Machine-learning estimates, not calculations

wurtzite CuI(10-10)/tetragonal K2PdCl4(001) junction by surrogate r2SCAN+rVV10 => W_sep 0.2 J/m2
I41/amd YSi2(101) on R-3c Ni3C(11-23) by surrogate r2SCAN+rVV10 => W_sep 3.35 J/m2
zinc-blende BN(100)/rhombohedral Sb2Te2Se(0001) junction by surrogate r2SCAN+rVV10 => W_sep 0.43 J/m2
rhombohedral Ni3S2(01-12)/orthorhombic Sr3As4(010) junction by surrogate r2SCAN+rVV10 (remark: this method failed a lab check: work of separation) => W_sep 1.73 J/m2